# Neural-network predictions

Ti2PdCu2 (space group P4/nmm) was studied in ML-r2SCAN meta-GGA, where its intrinsic resistivity at 300 K equals 26.6 μΩ·cm. ZrNi2Ge (space group P6_3/mmc, No. 194) was studied in ML-DFT (PBEsol), where its intrinsic resistivity at 300 K equals 37.0 μΩ·cm.